Surrogate-model predictions

Sn-terminated SrSnO<sub>3</sub>(010) covered by Cr(110); ML-r²SCAN+rVV10 (remark: this method failed a lab check: a work of adhesion's change between two substrates); W<sub>sep</sub> 3.1 J/m2